Surrogate-model predictions

Task: estimate the surrogate HSE06 result for a complex of arsenic at an oxygen site and yttrium at a zirconium site in HfZrO4 [Pc] (an ordered alloy) (remark: shallow levels aren't counted).
Answer: (+4/+2) level measured from the valence band maximum 1.94 eV

Task: estimate the ML-predicted HSE06 result for the La_Al-Mn_Al complex in α-Al2O3 (remark: shallow levels aren't counted).
Answer: +2/+1 charge-state transition energy above the VBM 0.83 eV

Q: What does ML-HSE06 give for F on O's site next to interstitial Cl in cuprite Cu2O (remark: shallow levels aren't counted)?
A: The E(-1/-2) − E_VBM is 1.72 eV.

Q: What does ML-predicted HSE06 give for the Mo_Zr-C_i complex in monoclinic ZrO2 (remark: shallow levels aren't counted)?
A: The thermodynamic charge transition level (+4/+2) from the valence band is 2.4 eV.

Q: What does ML-HSE06 give for Hf at a site normally held by Zn as a nearest neighbour of an interstitial H atom in wurtzite ZnO (remark: shallow levels aren't counted)?
A: The thermodynamic +3/+1 level above the valence band is 2.28 eV.

Q: What does estimated HSE06 give for one Be atom in place of a host Ga atom in the first coordination shell of the N_i defect in hexagonal GaN (remark: shallow levels aren't counted)?
A: The transition level above valence band (0/-1) is 2.65 eV.

Task: estimate the ML-estimated HSE06 result for a nearest-neighbor pair of substitutional Zr on the Be sublattice and a Zn atom occupying a Be site in wurtzite BeO (remark: shallow levels aren't counted).
Answer: thermodynamic charge transition level (+1/0) from the valence band 6.02 eV

Task: estimate the ML-HSE06 result for a complex of a Cu_Hf substitution and tantalum on the hafnium site in baddeleyite-type HfO2 (remark: shallow levels aren't counted).
Answer: transition level above valence band (+2/+1) 0.31 eV

Task: estimate the surrogate HSE06 result for the F-on-Ge substitution paired with the Ga_Ge substitutional defect at nearest-neighbour distance in diamond-cubic Ge [Fd-3m] (remark: shallow levels aren't counted).
Answer: ε(+1/0) referenced to the valence band edge 0.39 eV

Q: What does surrogate HSE06 give for B on Si's site next to Ga on Si's site in β-Si3N4 [P63/m] (remark: shallow levels aren't counted)?
A: The -1/-2 charge-state transition energy above the VBM is 1.65 eV.

Q: What does ML-predicted HSE06 give for a tellurium atom occupying a nitrogen site paired with a vacant nitrogen site in wurtzite AlN (remark: shallow levels aren't counted)?
A: The transition level above valence band (+4/+3) is 0.4 eV.

Task: estimate the estimated HSE06 result for the As_Si-Cu_Si pair in alpha-quartz SiO2 [P3221] (remark: shallow levels aren't counted).
Answer: E(-1/-2) − E_VBM 4.39 eV

Q: What does ML-HSE06 give for Be on Zn's site next to Mg on In's site in InGaZnO4 [P2/m] (an ordered alloy) (remark: shallow levels aren't counted)?
A: The position of the +1/0 level above the VBM is 0.26 eV.

Q: What does surrogate HSE06 give for the 1NN complex of the Cl-on-O substitution with one C atom in place of a host Ga atom in monoclinic Ga2O3 (remark: shallow levels aren't counted)?
A: The ε(+3/+2) − E_V is 0.09 eV.

Q: What does estimated HSE06 give for Au on C's site next to B on Si's site in 4H-SiC (remark: shallow levels aren't counted)?
A: The energy of the -1/-2 transition above the valence band top is 2.29 eV.

Q: What does ML-HSE06 give for a complex of substitutional Mo on the Ti sublattice and Sc in place of one Ti atom in anatase TiO2 [I41/amd] (remark: shallow levels aren't counted)?
A: The 0/-1 charge-state transition energy above the VBM is 3.48 eV.

Q: What does surrogate HSE06 give for the C_O-F_O pair in cubic Y2O3 (remark: shallow levels aren't counted)?
A: The thermodynamic 0/-1 level above the valence band is 3.32 eV.

Task: estimate the estimated HSE06 result for the 1NN complex of a single K interstitial with interstitial Ni in bixbyite In2O3 [Ia-3] (remark: shallow levels aren't counted).
Answer: position of the +3/+2 level above the VBM 1.78 eV

Task: estimate the estimated HSE06 result for the Ga_B substitutional defect adjacent to a vacancy on the B sublattice in zinc-blende BN (remark: shallow levels aren't counted).
Answer: ε(-2/-3) − E_V 3.72 eV

Task: estimate the surrogate HSE06 result for the 1NN complex of the Na interstitial with the Ni interstitial in rutile GeO2 (remark: shallow levels aren't counted).
Answer: +2/+1 charge-state transition energy above the VBM 2.61 eV

Q: What does ML-HSE06 give for one Al atom in place of a host Zn atom paired with the Cu interstitial at nearest-neighbour distance in zinc-blende ZnSe (remark: shallow levels aren't counted)?
A: The +2/0 thermodynamic level (from VBM) is 1.81 eV.

Q: What does ML-HSE06 give for one O atom in an interstitial position directly beside the C-on-P substitution in zinc-blende InP (remark: shallow levels aren't counted)?
A: The transition level above valence band (+2/-1) is 0.1 eV.

Q: What does surrogate HSE06 give for C on La's site next to C on La's site in A-La2O3 (remark: shallow levels aren't counted)?
A: The ε(+2/0) − E_V is 3.53 eV.